Estimates, from a fitted model

Example 2.3. LaGe$_3$ (space group #221) has an ML-estimated Poissons ratio of 0.28.